P63/mmc MoS2(0001) on Fd-3m Si(111); ML-r²SCAN+rVV10 (remark: this method failed a lab check); ideal work of separation (W_sep): 0.75 J m-2
Pnma PtSi(100) on Im-3m W(110); ML-r²SCAN+rVV10 (remark: this method failed a lab check); ideal work of separation (W_sep): 4.34 J m-2
SiS2(010) [Ibam] deposited on NdRhO3(001) [Pnma]; ML-r²SCAN+rVV10 (remark: this method failed a lab check); ideal work of separation (W_sep): 0.54 J m-2
HfS2(0001) [P-3m1] deposited on MoO2(101) [P42/mnm], lattice match 3; ML-r²SCAN+rVV10 (remark: this method failed a lab check); ideal work of separation (W_sep): 0.77 J m-2
LaAlO3(10-14) [R-3c] deposited on V3Si(100) [Pm-3n]; ML-r²SCAN+rVV10 (remark: this method failed a lab check); ideal work of separation (W_sep): 2.29 J m-2
P63/mmc SrIn2P2(0001) on P42/mnm GeO2(100), fit 2; ML-r²SCAN+rVV10 (remark: this method failed a lab check); ideal work of separation (W_sep): 1.20 J m-2
YZn(110) [Pm-3m] deposited on Ca3VN3(010) [Cmcm]; ML-r²SCAN+rVV10 (remark: this method failed a lab check); ideal work of separation (W_sep): 1.29 J m-2
Ca2Sn(101) [Pnma] deposited on MoSe2(0001) [P63/mmc]; ML-r²SCAN+rVV10 (remark: this method failed a lab check); ideal work of separation (W_sep): 0.72 J m-2
MgAu(110) [Pm-3m] deposited on CsPbCl3(110) [Pm-3m]; ML-r²SCAN+rVV10 (remark: this method failed a lab check); ideal work of separation (W_sep): 0.58 J m-2
Lu2WO6(100) [P2/c] deposited on Ge(100) [Fd-3m], lattice match 2; ML-r²SCAN+rVV10 (remark: this method failed a lab check); ideal work of separation (W_sep): 1.10 J m-2
WC(11-20) [P-6m2] deposited on AgScSe2(10-10) [P-3m1]; ML-r²SCAN+rVV10 (remark: this method failed a lab check); ideal work of separation (W_sep): 2.03 J m-2
CuS(0001) [P63/mmc] deposited on Ru(10-11) [P63/mmc], lattice match 3; ML-r²SCAN+rVV10 (remark: this method failed a lab check); ideal work of separation (W_sep): 3.25 J m-2
Ta2N(10-10) [P-31m] deposited on Ta4N5(100) [I4/m]; ML-r²SCAN+rVV10 (remark: this method failed a lab check); ideal work of separation (W_sep): 4.08 J m-2
TiC(100) [Fm-3m] deposited on PrMg2(111) [Fd-3m], lattice match 3; ML-r²SCAN+rVV10 (remark: this method failed a lab check); ideal work of separation (W_sep): 2.15 J m-2
InGaP2(001) [P-4m2] [zincblende (100)] deposited on ZrO2(110) [P21/c]; ML-r²SCAN+rVV10 (remark: this method failed a lab check); ideal work of separation (W_sep): 1.07 J m-2
V3B2(100) [P4/mbm] deposited on GeSb2Te4(0001) [R-3m]; ML-r²SCAN+rVV10 (remark: this method failed a lab check); ideal work of separation (W_sep): 2.61 J m-2
R-3m CdCN2(11-20) on P63/m Si3N4(10-10); ML-r²SCAN+rVV10 (remark: this method failed a lab check); ideal work of separation (W_sep): 2.04 J m-2
RuO2(110) [P42/mnm] deposited on TlInS2(0001) [P63/mmc]; ML-r²SCAN+rVV10 (remark: this method failed a lab check); ideal work of separation (W_sep): 0.60 J m-2
ScNiSb(110) [F-43m] deposited on ZrGeTe4(010) [Cmc21]; ML-r²SCAN+rVV10 (remark: this method failed a lab check); ideal work of separation (W_sep): 0.99 J m-2
BaS3(001) [P-421m] deposited on AgInTe2(001) [I-42d]; ML-r²SCAN+rVV10 (remark: this method failed a lab check); ideal work of separation (W_sep): 0.55 J m-2
Y2O3(110) [Ia-3] deposited on SrO(100) [Fm-3m], lattice match 2; ML-r²SCAN+rVV10 (remark: this method failed a lab check); ideal work of separation (W_sep): 1.07 J m-2
WS2(0001) [P63/mmc] deposited on AlSb(110) [F-43m]; ML-r²SCAN+rVV10 (remark: this method failed a lab check); ideal work of separation (W_sep): 0.20 J m-2
CaWO4(001) [I41/a] deposited on Ge2Sb2Te5(0001) [P-3m1]; ML-r²SCAN+rVV10 (remark: this method failed a lab check); ideal work of separation (W_sep): 0.27 J m-2
TiSi(110) [Pnma] deposited on LiGa(100) [Fd-3m]; ML-r²SCAN+rVV10 (remark: this method failed a lab check); ideal work of separation (W_sep): 1.90 J m-2
Co2MnSi(111) [Fm-3m] deposited on Fe3Si(111) [Fm-3m]; ML-r²SCAN+rVV10 (remark: this method failed a lab check); ideal work of separation (W_sep): 5.76 J m-2
MgTiO3(10-14) [R-3] deposited on CuInTe2(001) [I-42d]; ML-r²SCAN+rVV10 (remark: this method failed a lab check); ideal work of separation (W_sep): 0.41 J m-2
Cu2SiS3(010) [Cc] deposited on SnO2(100) [P42/mnm]; ML-r²SCAN+rVV10 (remark: this method failed a lab check); ideal work of separation (W_sep): 1.04 J m-2
Ir3Ge7(110) [Im-3m] deposited on SrCuAs(11-20) [P63/mmc]; ML-r²SCAN+rVV10 (remark: this method failed a lab check); ideal work of separation (W_sep): 1.72 J m-2
ThNiSn(110) [F-43m] deposited on CaO(100) [Fm-3m]; ML-r²SCAN+rVV10 (remark: this method failed a lab check); ideal work of separation (W_sep): 1.00 J m-2
PdCu3(110) [Pm-3m] deposited on HfO2(101) [P42/nmc]; ML-r²SCAN+rVV10 (remark: this method failed a lab check); ideal work of separation (W_sep): 1.31 J m-2
P63/mmc Sm(0001) on F-43m BN(110); ML-r²SCAN+rVV10 (remark: this method failed a lab check); ideal work of separation (W_sep): 2.26 J m-2
MgS(100) [Fm-3m] deposited on SrMoO4(001) [I41/a]; ML-r²SCAN+rVV10 (remark: this method failed a lab check); ideal work of separation (W_sep): 0.93 J m-2